Estimates, from a fitted model

For each compound: ML-estimated band gap [eV]; ML-estimated static dielectric constant; ML-estimated thermal conductivity [W/(cm K)]
VH10N4F6 is 4.03, 4.6, 0.016
Hg0.96Mg0.04Se is 0.54, 25, 0.010
MoSe1.91Te0.09 is 1.45, 14, 0.20
SnCd2EuKSb3 is 0.47, 22, 0.009
ZnMgSiSe4 is 3.01, 9, 0.015
Hg2Sb2Se5 is 1.37, 53, 0.0059
Y0.9Gd0.1CoO3 is 1.44, 17, 0.043
Na3SbCo2Se6 is 1.07, 13, 0.009